Compound  Space group  Functional  Polaron-renormalized hole effective mass [m_e]
Na3BSe3  P21/m  ML-r2SCAN+rVV10 and r2SCAN  2.58